README: all listed values are machine-learned estimates of what the stated method would give and should not be cited as calculations or measurements. Some random noise has been added.

With estimated r2SCAN, the bulk-to-interface transfer energy (dopant energy at the best interface site minus that in the semiconductor) for the PtSi/SiGe(110) interface with an extra platinum atom between lattice sites (remark: an idealized interface) is -2.2 eV.
If you need the pair binding energy for neutral defects (isolated defects minus complex) for Hf on Si's site next to interstitial C in zinc-blende SiGe (F-43m, an ordered alloy), estimated HSE06 gives 1.7 eV.
Next is the tungsten interstitial at the junction of LaOs₂ and Si(111) (remark: an idealized interface), where estimated r2SCAN puts the interfacial dopant segregation energy at -1.58 eV.
Note that the estimated HSE06 complex binding energy for neutral defects (energy cost of separating the pair) for O-site N neighboring vanadium at an interstitial site in beta-gallium(III) oxide is 3.4 eV.
If estimated HSE06 is used for Cr on Si's site next to Hf on Si's site in diamond cubic Si (Fd-3m), the resulting pair binding energy (neutral defects, positive if bound) is about 2.0 eV.
[estimated HSE06] The binding energy E_b for neutral defects (positive if bound) for the complex formed by interstitial Sc and interstitial vanadium in zincblende SiGe (ordered alloy) is 1.2 eV.
Estimated r2SCAN | one oxygen atom in an interstitial position at the interface of La₀.₆Al₀.₄O₁.₅ on Ge(001) (remark: an idealized interface; a learned potential made the glass) | interfacial segregation energy | -0.52 eV
If estimated HSE06 is used for a dopant-vacancy complex of composition B4V in diamond-cubic Ge (Fd-3m, cubic) after capturing a single silver interstitial, the resulting interstitial binding energy (relative to the existing neutral cluster and a distant neutral interstitial, positive if bound) is 3.4 eV.
Evaluating the binding energy (positive if they attract) (between neutral defects) for the B–Na complex (B_Ti–Naᵢ) in tetragonal strontium titanate (I4/mcm) with estimated HSE06 gives 4.08 eV.
With the estimated r2SCAN functional, the relaxed work of adhesion for a layer of Ba(110) on a substrate of β-NaFeO2-structured MgSiN₂(100) with 3.1e14 atoms/cm² of oxygen sandwiched between them (remark: not checked against measurements) works out to about 0.8 J/m^2.
This section concerns an interface holding 2.6e14 aluminum atoms per square centimetre between TiN(001) and α-MoB-structured WB(112) (remark: this method has passed no lab check, and failed one on pairs that react), whose relaxed work of adhesion in estimated r2SCAN+rVV10 is about 1.68 J/m^2.
We consider a layer of Au(111) on a substrate of rock salt-structured SrO(001) with 10.6 atoms/nm² of zirconium sandwiched between them (remark: not checked against measurements), for which the estimated r2SCAN relaxed work of adhesion is 1.22 J/m^2.
In the estimated r2SCAN+rVV10 description of AgMg(110) in contact with orthorhombic perovskite-structured LaScO₃(100) across an interface containing an amount of hydrogen equivalent to 2/3 ML (remark: this method failed a lab check: a work of adhesion's change between two substrates), the relaxed work of separation (cost per unit area of detaching the film, with the impurity on the more favourable face) is about 1.1 J/m^2.
The estimated r2SCAN data give the segregation energy per dopant atom for an interstitial nickel atom located at the Si(001)/Y₂O₃ boundary (remark: an idealized interface; a learned potential made the glass) as 0.11 eV.
